{"formula": "Ga₅Ni₄Sr₂", "sg": "Fmmm, orthorhombic", "xc": "ML-r²SCAN", "highest plasma frequency [eV]": 3.9}
{"formula": "VNiOS₂", "sg": "C2/m, monoclinic", "xc": "ML-r²SCAN", "highest plasma frequency [eV]": 2.2}
{"formula": "Pd₆Ir₂Zn", "sg": "C2/m, monoclinic", "xc": "ML-r²SCAN", "highest plasma frequency [eV]": 4.2}
{"formula": "AlZrP", "sg": "P-62m, hexagonal", "xc": "ML-r²SCAN", "highest plasma frequency [eV]": 3.1}
{"formula": "InRu₃Ca₂", "sg": "P6₃/mmc, hexagonal", "xc": "ML-r²SCAN", "highest plasma frequency [eV]": 4.7}
{"formula": "Cu7Re8W4", "sg": "R32", "xc": "ML-r²SCAN", "highest plasma frequency [eV]": 3.2}
{"formula": "Re₂₀Ga₄Nd₅Si₆", "sg": "F222, orthorhombic", "xc": "ML-r²SCAN", "highest plasma frequency [eV]": 2.5}
{"formula": "ZrZn₂Pd₂", "sg": "Imma, orthorhombic", "xc": "ML-r²SCAN", "highest plasma frequency [eV]": 4.7}
{"formula": "RuNiAc", "sg": "Imma, orthorhombic", "xc": "ML-r²SCAN", "highest plasma frequency [eV]": 3.8}
{"formula": "Pd₈Ni₄Zn₃", "sg": "I4/m, tetragonal", "xc": "ML-r²SCAN", "highest plasma frequency [eV]": 3.9}
{"formula": "La2Mg3Pb4", "sg": "Cmce", "xc": "ML-r²SCAN", "highest plasma frequency [eV]": 3.5}
{"formula": "Ag₉Cu₁₈Ti₆Y₂Se", "sg": "P4/mmm, tetragonal", "xc": "ML-r²SCAN", "highest plasma frequency [eV]": 3.6}
{"formula": "Zr4AuIn3", "sg": "I4/mmm", "xc": "ML-r²SCAN", "highest plasma frequency [eV]": 4.4}
{"formula": "Cu₄NbPu", "sg": "Pbam, orthorhombic", "xc": "ML-r²SCAN", "highest plasma frequency [eV]": 2.8}
{"formula": "La2Au4GaAl3", "sg": "P-4m2", "xc": "ML-r²SCAN", "highest plasma frequency [eV]": 5.2}
{"formula": "Au₄Sb₂Te₃", "sg": "C2/m, monoclinic", "xc": "ML-r2SCAN+rVV10", "highest plasma frequency [eV]": 6.6}
{"formula": "AlCrVN", "sg": "P-3m1, trigonal", "xc": "ML-r²SCAN", "highest plasma frequency [eV]": 2.8}
{"formula": "YHf2Sc4CrIr2", "sg": "Immm", "xc": "ML-r²SCAN", "highest plasma frequency [eV]": 2.8}
{"formula": "Co₂Mg₄Sc₅", "sg": "Pbam, orthorhombic", "xc": "ML-r²SCAN", "highest plasma frequency [eV]": 2.6}
{"formula": "Au6In5Ga", "sg": "Cmmm", "xc": "ML-r²SCAN", "highest plasma frequency [eV]": 8.6}
{"formula": "Mg32MoRu4Pt7", "sg": "R-3m", "xc": "ML-r²SCAN", "highest plasma frequency [eV]": 3.0}
{"formula": "AuLaSb₄", "sg": "Cmcm, orthorhombic", "xc": "ML-r²SCAN", "highest plasma frequency [eV]": 5.4}
{"formula": "Zr₈Hf₂Sc", "sg": "P-1, triclinic", "xc": "ML-r²SCAN", "highest plasma frequency [eV]": 2.9}
{"formula": "Ga₂Ir₄Sr₃", "sg": "C2/m, monoclinic", "xc": "ML-r²SCAN", "highest plasma frequency [eV]": 3.4}
{"formula": "Ca10In6Ag5Au", "sg": "Amm2", "xc": "ML-r²SCAN", "highest plasma frequency [eV]": 4.1}
{"formula": "Ga₂Rh₈V", "sg": "C2/m, monoclinic", "xc": "ML-r²SCAN", "highest plasma frequency [eV]": 3.2}
{"formula": "SnCr₃Ta₂", "sg": "R-3m, rhombohedral", "xc": "ML-r²SCAN", "highest plasma frequency [eV]": 2.7}
{"formula": "V3Mo2Co", "sg": "Cmmm", "xc": "ML-r²SCAN", "highest plasma frequency [eV]": 4.4}
{"formula": "Zn₂PdZr₃", "sg": "P4mm, tetragonal", "xc": "ML-r²SCAN", "highest plasma frequency [eV]": 3.2}
{"formula": "AgGa₃Sm₄", "sg": "I4/mcm, tetragonal", "xc": "ML-r²SCAN", "highest plasma frequency [eV]": 1.9}
{"formula": "Ni₃MnMo", "sg": "Cm, monoclinic", "xc": "ML-r²SCAN", "highest plasma frequency [eV]": 2.7}
{"formula": "Mo₆Zr₅Sc", "sg": "C222₁, orthorhombic", "xc": "ML-r²SCAN", "highest plasma frequency [eV]": 5.4}